Machine-learning estimates, not calculations

Pmmn Cu3Ge(001) on P63/mmc Zr(10-11) by estimated r2SCAN+rVV10 => interface separation energy 3.3 J/m²
tetragonal TiAl3(001) on top of tetragonal CaMoO4(001) by estimated r2SCAN+rVV10 (remark: this method failed a lab check: work of separation) => interface separation energy 1.7 J/m²
trigonal Ge2Sb2Te5(0001) on top of hexagonal CdSe(0001)B by estimated r2SCAN+rVV10 => interface separation energy 0.4 J/m²
Pm-3m ScRh3(100) on Pnma Bi2S3(100) by estimated r2SCAN+rVV10 (remark: this method failed a lab check: work of separation) => interface separation energy 2.1 J/m²
CuZn(110) on NiSi(011) by estimated r2SCAN+rVV10 (remark: this method has passed no lab check, and failed one on pairs that react) => work of interfacial separation per unit area 2.7 J/m²
cubic BeS(110) on top of tetragonal InGaAs2(100) [zincblende (110)] by estimated r2SCAN+rVV10 => interface separation energy 0.3 J/m²
pyrite-type PdSb2(111) on top of cubic SrPd2(111) by estimated r2SCAN+rVV10 => interface separation energy 2.4 J/m²
cubic K2PdCl6(111) on top of α-CaF2(111) by estimated r2SCAN+rVV10 => interface separation energy 0.3 J/m²
tetragonal Ta2Ni(110) on top of tetragonal AgInS2(110) by estimated r2SCAN+rVV10 (remark: this method failed a lab check: work of separation) => interface separation energy 3 J/m²
tetragonal TiGa3(112) on top of monoclinic BiO2(100) by estimated r2SCAN+rVV10 (remark: this method failed a lab check: work of separation) => interface separation energy 2.1 J/m²
P63/mmc Ta2GaC(0001) on Fm-3m Al(110) by estimated r2SCAN+rVV10 => interface separation energy 3.8 J/m²
cubic ZrN(100) on top of orthorhombic Ti6Ge5(110) by estimated r2SCAN+rVV10 => interface separation energy 2.2 J/m²
hexagonal Pr(0001) on top of hexagonal Hf5Ge3(10-11) by estimated r2SCAN+rVV10 => interface separation energy 2.6 J/m²
orthorhombic CdP2(100) on top of cubic MgSe(100) by estimated r2SCAN+rVV10 => interface separation energy 0.5 J/m²
bct In(101) on top of trigonal Nd2O2Se(0001) by estimated r2SCAN+rVV10 (remark: this method failed a lab check: work of separation) => interface separation energy 0.6 J/m²
monoclinic MoO2(010) on top of ilmenite-type CaSnO3(0001) by estimated r2SCAN+rVV10 (remark: this method failed a lab check: work of separation) => interface separation energy 0.9 J/m²